tetragonal zinc metaarsenite (ZnAs2O4) in P4_2/mbc, No. 135 by ML-r²SCAN+U → density of states effective mass of holes 4.4 m_0
trigonal RbNa3(SeO3)2 in P-3, No. 147 by ML-r2SCAN → density of states effective mass of holes 8.9 m_0